## zinc-blende AlSb(100) contacted by fcc Ag(110)
ML-r2SCAN+rVV10 with HSE06 band edges results
remark: this method failed a lab check
hole Schottky barrier: 0.44 eV

## AlPt3In2 (space group Pmc21)
ML-r²SCAN results
−Re(ε)/Im(ε) at a wavelength of 633 nm: 0.38